InScZnO4 in Imma, no. 74 by ML-DFT (r2SCAN) → effective hole mass 2.06 m₀
Sn3CrLa2HS3O5 in P1, no. 1 by ML-r²SCAN+rVV10 → effective hole mass 1.71 m₀
Cu2YLaO2Te2 in P4mm, no. 99 by ML-DFT (r2SCAN) → effective hole mass 0.54 m₀
WBe2MgO6 in R3, no. 146 by ML-DFT (r2SCAN) → effective hole mass 3.11 m₀
RuAsAt in P-1, no. 2 by ML-r²SCAN+rVV10 → effective hole mass 1.01 m₀
ZnCa3Sb2O9 in P-3m1, no. 164 by ML-DFT (r2SCAN) → effective hole mass 1.80 m₀
RbPO2F2 in Pnma, no. 62 by ML-DFT (r2SCAN) → effective hole mass 14.7 m₀
TcCd2F8 in C2/m, no. 12 by ML-DFT (r2SCAN) → effective hole mass 13.3 m₀
Ni6MnHo2O14 in P2_1/c, no. 14 by ML-r²SCAN+U → effective hole mass 4.1 m₀
Cs3BAs2 in C2/c, no. 15 by ML-r²SCAN+rVV10 → effective hole mass 1.99 m₀
CeTlCsBr6 in P-31c, no. 163 by ML-r²SCAN+rVV10 → effective hole mass 8.2 m₀
AgGaSSe in P-1 by ML-HSE06 with spin-orbit coupling where it matters, averaged at 300 K, over all directions → ⟨m_h*⟩ (HSE06) 0.93 m₀